Estimates for ideal, clean interfaces

| Crystal | Theory | Remark | Work of separation [J/m²] |
|---|---|---|---|
| Na (110)–MoSi2 (001) interface | ML-estimated r2SCAN+rVV10 | this method has passed no lab check, and failed one on pairs that react | 1.4 |